ML estimates for real and hypothetical materials (not calculations).

Cd4Cr4MgMnSe13Zn in F-43m
functional: ML-DFT-HSE06
estimated band-gap energy: 1.2 eV

Bi0.63Ti0.37O1.045N0.427 glass
functional: ML-r2SCAN+rVV10
remark: a learned potential made the glass
Young's modulus: 75 GPa

YMg5Ge2 in Immm, (010) surface
functional: ML-DFT (LDA)
WF: 3.5 eV

56.6HfO2–13.9Al2O3–22.9ZrO2–6.6Sc2O3 glass (mol%)
functional: ML-r2SCAN+rVV10
remark: a learned potential made the glass
density (d): 7.0 g cm⁻³

Ir(111) contact to single-layer α-In2Se3 (tetrahedral In down)
functional: ML-r2SCAN+rVV10 with HSE06 band edges
remark: this method failed a lab check
n-SBH: 0.6 eV

K2PaTe3 in C2/m
functional: ML-r2SCAN+rVV10
electron effective mass m*: 16 m0

Al2BaOZr2 in P4/mmm
functional: ML-DFT-r2SCAN
rigidity modulus: 46 GPa

SrCu3Sb2As2Ru3 in C2/c
functional: ML-DFT-r2SCAN
room-temperature resistivity: 60 μΩ-cm

amorphous Co37La33Ba30 oxide
functional: ML-r2SCAN+rVV10
remark: a learned potential made the glass
Young's modulus: 57 GPa

YInO3/KNbO3 heterojunction on KTa0.5Nb0.5O3(001)
functional: an ML model of a dielectric-dependent hybrid+SOC
remark: this method failed a lab check
barrier height for electrons going from YInO3 to KNbO3: -1.9 eV

Ga5In18Mg4N32Pb4Y in P1
functional: ML-G0W0 with spin-orbit coupling
estimated band-gap energy: 0.9 eV

RuPtO4 in Cmmm, (130) surface
functional: ML-DFT-r2SCAN
WF: 6.0 eV

P6/mmm LaGa2(10-12)/Pnma SrHfO3(010) interface
functional: ML-r2SCAN+rVV10
remark: this method failed a lab check
work per unit area to separate the interface into two free surfaces: 1.7 J m-2

K2O12PtTe3 in R-3m
functional: ML-DFT-r2SCAN
isotopically pure average lattice thermal conductivity at room temperature (r2SCAN, BTE): 2.9 W/m·K

IrRh4Ti5 in P4/mmm
functional: ML-DFT-r2SCAN
rigidity modulus: 64 GPa

Pm-3m PbTiO3(100)/Pmna PdP2O6(210) heterostructure
functional: ML-r2SCAN+rVV10 with HSE06 band edges
barrier height for holes going from PbTiO3 to PdP2O6: 1.2 eV

CaNaTbTe3 in Cmcm
functional: ML-DFT-HSE06
remark: 4f levels left out
estimated band-gap energy: 1.7 eV

Na(110)/ZrC(110)
functional: ML-r2SCAN+rVV10
remark: this method failed a lab check
reversible work per unit area to separate the interface into two free surfaces: 1.5 J m-2

GaPd2Pt in P4/mmm
functional: ML-DFT-r2SCAN
formation enthalpy: -0.5 eV per atom

crystalline Sc3MoN4 on amorphous ZrO2 with 2 O/nm² between them
functional: ML-DFT-r2SCAN
remark: a learned potential made the glass; this method failed a lab check
gate electrode EWF: 4.1 eV

HfZr4TiO12 in C2/c, Nb on Ti's site
functional: ML-r2SCAN with HSE06 band edges
remark: further charges may be stable
ε(+/0) − Ev: 3.8 eV

lithium tungstate in C2/c
functional: ML-DFT-r2SCAN
εs: 12

Ca2InPd2 in P4/mbm
functional: ML-DFT-r2SCAN
estimated band-gap energy: 0.0 eV

Pb5V3O12Cl in P63/mcm
functional: ML-DFT-r2SCAN
electron effective mass m*: 4 m0